# Approximate values from a learned model for real and hypothetical materials (not calculations)

Crystal	Space group	Functional	g(E_F) [per eV per atom]
SrInGe₂	Pnma	ML-r2SCAN	0.285
MgPdGa4	Cmcm	ML-r2SCAN	0.266
Zn2Se8Rh	C2/m	ML-r2SCAN	0.243
CaSn₂P₂	P3̄m1	ML-r2SCAN+rVV10	0.0424
Sc₅Si₂Sb	P6̄2m	ML-r2SCAN	0.700
AlSc4Se8	F-43m	ML-r2SCAN	0.469
Y₂Ag₃Ge	Pmm2	ML-r2SCAN	0.508
LaBaAl₃	Pbcm	ML-r2SCAN+rVV10	0.541
Y₇Ta₁₈Ni₂Sn₂₂	F4̄3m	ML-r2SCAN	0.392
Sr₂CaCo₆As₃P₃	C2	ML-r2SCAN	0.426
La₂Al₂Zn	P4/mbm	ML-r2SCAN	0.638
ZrTaGa4	I-4m2	ML-r2SCAN	0.292
Sc₇As₃	P6₃mc	ML-r2SCAN	0.561
In8Ge2S	C2/m	ML-r2SCAN	0.360
La₃Mg₃Ni₂Pd	P2/m	ML-r2SCAN	0.72
Zn₄Ir₄Pd₃Ru	I4mm	ML-r2SCAN	0.604